Learned estimates of DFT results:

formula  space group  case  functional  remark  result
Sr₆GdIn(BO₃)₆  R3̄, #148  -  ML-r2SCAN  without LO-TO splitting  highest optical phonon frequency at Γ 1345 1/cm
CuNp₂Si₂O₁₀(OH)₂·6H₂O  P1̄, #2  -  ML-r2SCAN+U  -  formation energy from the elements -1.81 eV atom⁻¹
PoTeSe(100) surface  Cmc2₁, #36  -  ML-r2SCAN  -  VBM depth below vacuum 5.31 eV
single-layer SnSe on a TaSe₂ electrode  -  -  ML-r2SCAN+rVV10 with HSE06 band edges  this method failed a lab check  barrier height ΦBn 1.57 eV
K₂AgBiCl₆  Fm3̄m, #225  Cl-site vacancy (V_Cl)  ML-HSE06  further charges may be stable  (1-/0) defect level above the top of the valence band 2.23 eV
amorphous Al44Zr34Ca16Hf6 oxide  -  -  ML-r2SCAN+rVV10  a learned potential made the glass  formation energy relative to the pure elements -3.45 eV atom⁻¹
Er(SeO3)H  P21/c  at 300 K  ML-r2SCAN  -  lattice thermal conductivity without isotope scattering 3.3 W m⁻¹ K⁻¹
Cu2AlCrO4  P-3m1  -  ML-HSE06  -  optical dielectric constant 5.09
InAl₂Sb₃  Cc, #9  -  ML-r2SCAN+rVV10  without LO-TO splitting  highest optical phonon frequency at Γ 324 1/cm
CaCu5-type ThIr₅(101̄0)/orthorhombic CrSBr(001) interface  -  -  ML-r2SCAN+rVV10 with HSE06 band edges  this method failed a lab check  barrier height ΦBn 0.30 eV
Ti₄TeSO₂  R3, #146  -  ML-r2SCAN  -  intrinsic resistivity at 300 K 98 uOhm cm
Mg18GeSe6S13  P1  interstitial H, in the growth that favours it most  ML-r2SCAN with HSE06 band edges  further charges may be stable  formation energy ΔEf with the Fermi level at the center of the bandgap 1.42 eV
ZrSc  P2₁/m, #11  -  ML-r2SCAN  -  intrinsic resistivity at 300 K 83 uOhm cm
amorphous Pt60Hf23La11Nb6 oxide  -  -  ML-r2SCAN with HSE06's shift  a learned potential made the glass; this method failed a lab check  estimated Tauc gap energy ET 3.83 eV
cubic CdTe(110)/tetragonal BiOF(001) heterostructure  -  -  ML-r2SCAN+rVV10 with HSE06 band edges  -  valence band step from the substrate to the film 2.55 eV
C₅H₇N₃S  P2₁/c, #14  antisite S on the H sublattice (S_H)  ML-HSE06  further charges may be stable  (0/1+) defect level above the top of the valence band 1.63 eV